Please note that all values here are machine-learned estimates of the indicated method's results, not actual calculations or measurements. Some random noise has been added.

In this work, the association energy (> 0 is attractive) for neutral defects for the chromium-zinc pair (Cr_{i}–Zn_{i}) in zinc-blende SiGe (ordered alloy structure) at the ML-predicted HSE06 hybrid DFT level is 1.1 eV.
For H at the P position paired with S at an interstitial site (H_{P}–S_{i}) in 3C-gallium phosphide, the ML-predicted HSE06 hybrid DFT E_bind for neutral pair from neutral constituents (positive means attraction) is 3.83 eV.
Within ML-predicted r2SCAN meta-GGA, the dopant segregation energy (positive if the dopant prefers the semiconductor interior to every interface site) for an interstitial C atom where Zr (hcp) meets Ge(001) (remark: an idealized interface) comes to -3.36 eV.
The trapping energy (energy released when the neutral cluster binds one more neutral interstitial) that ML-predicted HSE06 hybrid DFT assigns to the defect in diamond cubic Si (Fd-3m) made by adding one Mn atom in an interstitial position to the AsV cluster is 3.4 eV.
When a carbon substitutional on oxygen paired with a manganese substitutional on zinc in B4 zinc monoxide is treated with ML-predicted HSE06 hybrid DFT, the association energy (neutral pair from neutral constituents, isolated defects minus complex) is 3.9 eV.
For a system consisting of H on O's site next to Sn on Al's site in α-Al2O3 (R-3c), the ML-predicted HSE06 hybrid DFT pair binding energy for neutral pair from neutral constituents (> 0 is attractive) is about 4.0 eV.
If you need the total complex binding energy (summed formation energies of the neutral constituents minus that of the neutral cluster) for a vacancy with two N and two Sn on neighbouring lattice sites in α-germanium, ML-predicted HSE06 hybrid DFT gives about 4.5 eV.
Question: For substitutional Al on the Si site at the interface that SiGe(001) forms with Gd3Si5 (remark: an idealized interface), what is the best-site segregation energy (interface minus semiconductor interior) in ML-predicted r2SCAN meta-GGA? Answer: about -1.04 eV.
The binding energy of the complex (neutral defects, positive means attraction) obtained with ML-predicted HSE06 hybrid DFT for a nearest-neighbor Ruᵢ–In_Ge pair in diamond-cubic Ge is 1.1 eV.
Using ML-predicted HSE06 hybrid DFT, we find that the pairing energy for neutral pair from neutral constituents (positive if bound) for a Na–Hf defect pair ($\mathrm{Na_{Si}}$–$\mathrm{Hf_{Si}}$) in Si (silicon) is 2.07 eV.
Note on a complex of Bi on the S site and interstitial Ru (Bi_S–Ru_i) in zinc blende ZnS (#216): binding energy (positive if they attract) (between neutral defects) with ML-predicted HSE06 hybrid DFT is 2.83 eV.
The ML-predicted HSE06 hybrid DFT number for the neutral-interstitial binding energy of the dopant-decorated vacancy As3V in germanium with one Cl atom in an interstitial position attached is about 2.1 eV.
